Surrogate-model predictions

According to surrogate r2SCAN+rVV10, orthorhombic VB(111) grown on C15 YRh2(100) has a work of separation of 4.02 J/m².